ML estimates for possibly hypothetical materials (not simulated directly).

We ran ML-HSE on a (100)-oriented Li2CuP surface (space group F-43m) (from the bulk band edges) and found that its valence band maximum below the vacuum level is 2.82 eV.

When a (001)-oriented Pb2Mo3O10 surface (space group C2/m) (from the bulk band edges) is calculated with ML-r2SCAN+U, the valence band maximum below the vacuum level is 5.64 eV.

When a (010)-oriented Al6SiPo15S2 surface (space group P21/c) (from the bulk band edges) is calculated with ML-r2SCAN+rVV10, the valence band maximum below the vacuum level is 5.00 eV.

We ran ML-r²SCAN on a (0001)-oriented RaSr2V2O8 surface (space group R-3) (from the bulk band edges) and found that its valence band maximum below the vacuum level is 5.13 eV.

When the (10-10) surface of Ge3Sb2O9 (space group P63/m) (from the bulk band edges) is calculated with ML-r²SCAN, the valence band maximum below the vacuum level is 6.82 eV.

We ran ML-r2SCAN+U on a (110)-oriented trirutile ZnTa2O6 surface (from the bulk band edges) and found that its valence band maximum below the vacuum level is 7.89 eV.

When a (11-23)-oriented AgScSeS surface (space group R3) (from the bulk band edges) is calculated with ML-HSE, the valence band maximum below the vacuum level is 6.04 eV.

We ran ML-HSE on a (210)-oriented MgGaAlGeAs4 surface (space group I-4) (from the bulk band edges) and found that its valence band maximum below the vacuum level is 5.41 eV.